# Estimates from a network trained on simulations for known or invented materials (not first-principles results)

ML-r²SCAN+rVV10 predicts that RbLiPuSe3 in Cmcm has a cohesion energy of 3.99 eV per atom.

ML-r²SCAN+rVV10 predicts that ordered Bi2Se0.75S2.25 in P2_1/c (temp. 300 K) has a heat-capacity-weighted anharmonic phonon linewidth as a percentage of frequency of 5.06.

ML-r²SCAN+rVV10 shifted to the HSE06 gap predicts that CeTl14Tc7Br22Cl28 in Imm2 has a predicted absorption onset relative to the band gap of 0.233 eV.

ML-r2SCAN meta-GGA gives BiCdSe2Br in C2/c a minimum lattice thermal conductivity of 0.373 W/m·K.

ML-HSE06 hybrid DFT gives CsPdThS3 in Cmcm a predicted lowest direct bandgap of 1.62 eV.

ML-HSE06+SOC gives the GaAsP (P fraction 0.75)–Ge heterointerface (substrate: GaAs(001)) a predicted E_g(first layer) of 1.63 eV.

ML-HSE06 hybrid DFT gives Al on Mg's site in CaMg(AsO4)F in C2/c (remark: further charges may be stable) a (+1/0) defect level below the bottom of the conduction band of 0.93 eV.

ML-r²SCAN+rVV10 gives CdHfOs2Se6 in P-1 a mass per unit volume of 8.63 g/cm^3.

ML-r²SCAN+rVV10 and r²SCAN predicts that NiAgTlGeSe4 in C2 has a total IR intensity of 927 km/mol.

ML-r2SCAN meta-GGA gives Ca2Mg5Nb3N2 in I4/mmm a reflectance (λ = 550 nm) of 58.3 %.

ML-r²SCAN shifted to the HSE06 gap predicts that Hf3ZrIn4Sb4O24 in P4_2nm has an ideal PCE at 0.5 μm absorber thickness (direct transitions only) of 0.0 %.

ML-r2SCAN meta-GGA predicts that Sc4Fe4SnGe7 in P4mm has a cell volume per atom of 16.7 Å³ per atom.